crystal  space group  theory  (ρλ)_max (worst transport axis) [×10⁻¹⁶ Ω m²]
Lu2Cr3AgAl4  P-4m2  ML-r2SCAN  59
orthorhombic intermetallic Mg3MoPd4  Pmn2_1  ML-r2SCAN  22.5
tetragonal intermetallic Mg5Ni4Pd  P4/mmm  ML-r2SCAN  14.7
rhombohedral Sr7Ge5N4  R-3m  ML-r2SCAN+rVV10  511
tetragonal intermetallic YSc11  P4/mmm  ML-r2SCAN  32.0
tetragonal intermetallic ZrTa2Nb  P4/mmm  ML-r2SCAN  7.5
NbAg4Ga5  P4/mmm  ML-r2SCAN  25.5
orthorhombic intermetallic Ba3Mg2Sn9  Immm  ML-r2SCAN  46.5
hexagonal scandium arsenide (Sc3As5)  P-62m  ML-r2SCAN  74
Rh3PtGa  C2/c  ML-r2SCAN  16.8
orthorhombic barium strontium vanadium silicide (BaSrV5Si)  Immm  ML-r2SCAN  77
orthorhombic intermetallic Ti2TaPt  Ama2  ML-r2SCAN  18.8
monoclinic strontium gold germanide (Sr2AuGe3)  Cm  ML-r2SCAN  45.8
orthorhombic intermetallic Y2Ni5Zn5  Pmmm  ML-r2SCAN  17.4
orthorhombic chromium gallium telluride (Cr2GaTe)  Cmcm  ML-r2SCAN  145
Ni5Co  C2/m  ML-r2SCAN  7.5